A fitted model's guesses

## BMgRu (space group Cmcm), (111) surface
an ML model of the study of adsorption in HSE06+D4 (starting from r2SCAN's structures) results
HSE06-D4 E_ad of H: -0.95 eV

## CrSnSbO6 (space group P42nm)
ML-r2SCAN+U results
shear modulus: 110 GPa

## InRuScZr (space group P4mm)
ML-r2SCAN results
formation energy from the elements: -0.60 eV atom⁻¹

## clinopyroxene CaGe2NiO6, (100) surface, from the bulk band edges
ML-HSE06 results
ionization energy: 7.22 eV

## cubic potassium cesium antimonide, H at an interstitial site (H_i), in the growth environment that most promotes this defect
ML-r2SCAN+rVV10 with HSE06 band edges results
remark: further charges may be stable
ΔH_f (E_F = E_VBM + E_g/2): 1.42 eV

## Cu2HgS2SiTe2 (space group C2)
ML-r2SCAN results
incompressibility: 63 GPa

## HfMgO6Zr4 (space group P-3m1)
ML-r2SCAN results
estimated bandgap: 0.00 eV

## C3OTa2 (space group Pnnm)
ML-r2SCAN results
resistivity ρ at 300 K: 39.9 μΩ-cm

## monolayer SnO on ZrSiS
ML-r2SCAN+rVV10 with HSE06 band edges results
remark: this method failed a lab check
barrier height Φ_Bn: 2.55 eV

## two-layer CdAlCl4 slab
ML-r2SCAN+rVV10 results
remark: this method failed a lab check
separation energy per unit area: 0.165 J/m^2

## chromium monogermanide (CrGe) (space group P2_13), (201) surface
ML-PBEsol results
surface energy γ: 1.86 J/m^2

## Rb3SbSe3 (space group P2_13)
ML-HSE06 results
optical dielectric constant: 3.89

## ordered CdTe0.4Se0.2S0.4 (space group R3m)
ML-r2SCAN results
low-frequency dielectric constant: 10.3

## O2ScSeY (space group P3m1)
ML-PBEsol+U results
remark: without LO-TO splitting
highest-frequency Γ mode without LO–TO splitting: 509 cm-1

## TaNb2Co16 (space group R-3m)
ML-r2SCAN results
estimated bandgap: 0.00 eV

## SiGe (Ge fraction 0.0625)–SiGe (Ge fraction 0.40625) heterointerface on a (001) Ge substrate
ML-HSE06+SOC results
remark: this method failed a lab check
conduction-band offset (second layer minus the first layer): 0.30 eV